Surrogate-model predictions for real and hypothetical materials:

Sr6Ga2Pb3I18 (space group Fdd2) by ML-r²SCAN+rVV10 => m_e* 0.81 m0
orthorhombic BeSi2B2 (space group Pnma) by ML-HSE06 => predicted band gap 0.38 eV
amorphous La64Ca19Si17 oxide by ML-r²SCAN with HSE06's shift (remark: a learned potential made the glass; this method failed a lab check) => predicted Tauc optical gap 5.21 eV
Sc3Re3Se3N3F7 (space group P1) by ML-r²SCAN+rVV10 => predicted band gap 0.97 eV
TiMoSiO4(PO4)2 (space group P-1) by ML-r²SCAN => m_e* 6.7 m0
rhombohedral Sn3Li4S8 (space group R-3m) by ML-r²SCAN, quasi-harmonic to first order => α_V/3 at 300 K (r2SCAN) 21.9 10⁻⁶/K
monoclinic Ag2MnTiZrSe6 (space group Cc) by ML-r²SCAN => predicted band gap 0.56 eV
Rh(001) deposited on Al2O3(01−12) (corundum structure) by ML-r²SCAN+rVV10 with HSE06 band edges => n-SBH 4.49 eV
rhombohedral Ru5VZr4 (space group R3), (0001)-oriented surface by ML-r²SCAN => energy of oxygen adsorption with the regularized-restored SCAN (r²SCAN) functional -2.32 eV
BaHf0.75Ti0.25O3/SrSnO3 on NdGaO3(001) by an ML model of a dielectric-dependent hybrid + spin-orbit coupling (remark: this method failed a lab check) => valence band offset (BaHf0.75Ti0.25O3 relative to SrSnO3) 0.58 eV
HgI2(001) with a Sb(0001) overlayer by ML-r²SCAN+rVV10 with HSE06 band edges (remark: this method failed a lab check) => n-SBH 0.00 eV
hexagonal Ni3YSc2 (space group P63/mmc), (0001)-oriented surface by ML-r²SCAN => surface energy per unit area 1.37 J m-2
monoclinic RaCo2P2O8 (space group P21/c) by ML-r²SCAN+U (remark: without LO-TO splitting) => highest Γ-point phonon frequency 1159 1/cm
orthorhombic La4As2Se3 (space group Immm), temperature: 300 by ML-r²SCAN+rVV10 => average LTC at 300 K excluding isotope scattering, from r2SCAN Boltzmann transport calculations 5.6 W/(m K)
Zr4OSe5 (space group C2/m) by ML-r²SCAN => plasma frequency 2.34 eV
BaPbS3 (space group Pnma), neutral S vacancy, S-rich by ML-r²SCAN => energy of formation 0.57 eV